compound; symmetry; system; method; lattice thermal conductivity at a grain size of 100 nm [W/mK]
Sc3Ag11As2Se2S6; Cmcm; at 300 K; ML-r²SCAN; 0.54